# Predictions of a model fitted to DFT for materials that may not exist

Formula  Symmetry  Method  Estimated band-gap energy [eV]
K₃AmNb₂O₈  P3̄m1  ML-HSE06 hybrid DFT  3.51